compound; space group; system; functional; remark; result
yttrium gallium telluride (YGaTe2); I-43m; -; ML-r2SCAN+rVV10; -; enthalpy of formation -0.99 eV atom⁻¹
neodymium chromium selenide (NdCrSe3); C2/m; -; ML-r2SCAN; -; electron effective mass m* 0.59 m₀
magnesium tantalum oxide (Mg3Ta2O8); C2/c; interstitial magnesium (Mg_i) diffusion, ion charge: 2, path: the easiest; ML-r2SCAN on a learned potential's paths; -; migration energy barrier 1.02 eV
film of Cu(111) on ζ-Fe2N-type Mo2C(110); -; -; ML-r2SCAN+rVV10; this method failed a lab check; work of separation 3.41 J m⁻²
cesium silver cerium chloride (CsAgCeCl6); P-31c; -; ML-r2SCAN+rVV10; -; enthalpy of formation -1.97 eV atom⁻¹
Ca3As8Te3; Pmn21; neutral V_Ca, in the calcium-rich limit; ML-r2SCAN+rVV10; -; formation enthalpy 5.17 eV
Ra4Mg(CN2)4F2; P21/c; at T = 300 K; ML-r2SCAN; -; isotopically pure lattice thermal conductivity 1.14 W/m-K
HfNb3S2N2; P3m1; (10-11) surface; ML-r2SCAN+rVV10; -; surface energy σ 1.90 J m⁻²
film of Zr(0001) on zircon-type YVO4(110); -; -; ML-r2SCAN+rVV10 with HSE06 band edges; -; electron injection barrier 0.36 eV
NaLa2NO; P-1; -; ML-r2SCAN; -; intraband plasma frequency 2.64 eV
amorphous Ge0.9Ga0.1O1.95/GaN heterojunction; -; -; ML-r2SCAN with hybrid band edges; "a learned potential made the glass; this method failed a lab check"; CBO (Ge0.9Ga0.1O1.95 relative to GaN) 0.90 eV
Ba2Ge2Bi; P21/c; (22-1) face, from the bulk band edges; ML-r2SCAN+rVV10; -; ionization energy 3.19 eV
ZnInPTe; Pmn21; -; ML-HSE06; -; estimated E_g 1.64 eV
strontium titanium nitride (Sr3TiN2); P4/mbm; (110) face; ML-r2SCAN; -; workfunction 2.68 eV
Rb4YBi(IO3)10; C2; -; ML-r2SCANh; -; estimated E_g 4.55 eV
amorphous SiO2 with a Sc3Y metal gate; -; -; ML-r2SCAN; a learned potential made the glass; unrelaxed W_ad 3.95 J m⁻²
Ni2SiO4 olivine; -; -; ML-r2SCAN+U; without LO-TO splitting; highest Γ-point phonon frequency 975 cm⁻¹
amorphous Zr0.8Ga0.2O1.9/1L-WS2 heterojunction; -; -; ML-r2SCAN with hybrid band edges; "a learned potential made the glass; this method failed a lab check"; CBO (Zr0.8Ga0.2O1.9 relative to WS2) 1.40 eV
indium aluminum antimonide (InAl6Sb7); P63; (11-20) face; ML-r2SCAN; -; surface energy σ 0.56 J m⁻²
monolayer WS2 on Fe(110); -; -; ML-r2SCAN+rVV10 with HSE06 band edges; this method failed a lab check; electron injection barrier 0.78 eV
Re in Cu at 700 K; -; -; ML-r2SCAN; -; free energy of grain boundary segregation -0.26 eV
Fr2KNaBr4; P2/m; -; ML-r2SCAN+rVV10; -; m_h* 2.97 m₀
Y3BiOF10; Pm; Sr on Bi's site; ML-HSE06; further charges may be stable; (+1/0) CTL above the VBM 0.80 eV
TiNi2Ag2; I4/mmm; (103) surface; ML-r2SCAN; -; workfunction 4.38 eV